Wherever a method is named below, the value is a machine-learned estimate of what it would give, not a calculation or measurement. Some random noise has been added.

The pair binding energy for substitutional Se on the Si site paired with an extra Pt atom between lattice sites at nearest-neighbour distance in SiGe (remark: all defects neutral), according to estimated HSE06, is 0.68 eV.
For the neutral-pair binding energy for an interstitial Ni atom and an extra S atom between lattice sites on neighbouring sites in SiGe, ordered as zinc blende (the real alloy is random), the estimated HSE06 value is 1.4 eV.
Entry for Ru on the Ge sublattice directly beside Mn on a host lattice site in Ge (Fd-3m): estimated HSE06 pair binding energy (neutral charge states, negative if unbound) = about 1.1 eV.
Note that the estimated HSE06 defect-pair binding energy for the nearest-neighbour configuration of an extra Cu atom between lattice sites and La at a site normally held by Si in silicon (remark: all defects neutral) is 2.4 eV.
With exchange and correlation described by estimated HSE06, the pair stabilization energy (energy saved by combining two neutral defects into a neutral complex) for silicon containing interstitial Nb and a single Co atom replacing Si as nearest neighbours is 2.4 eV.
The estimated HSE06 value of the neutral-pair binding energy (positive when the pair is more stable than its separate neutral parts) for C on a host lattice site and substitutional Te on neighbouring sites in Si is 0.84 eV.
If you need the pair binding strength (energy by which the neutral pair lies below its separate neutral constituents) for SiGe, ordered as zinc blende (the real alloy is random) containing one F atom in an interstitial position and N at a site normally held by Ge as nearest neighbours, estimated HSE06 gives 2.60 eV.
Q: What is the estimated HSE06 pair binding energy for a pair of adjacent defects in Si comprising a substitutional Cl atom and the W_Si substitutional defect (remark: all defects neutral)? A: about 2.58 eV.
Estimated HSE06 puts the pairwise binding energy for a pair of adjacent defects in Si (Fd-3m) comprising one Mn atom in an interstitial position and the Cl_i defect (remark: all defects neutral) at 0.7 eV.
Estimated binding energy (cost of moving the two defects far apart, all species neutral) for a single B atom replacing Ge and the Sr-on-Si substitution on neighbouring sites in SiGe (F-43m) (estimated HSE06): 0.9 eV.
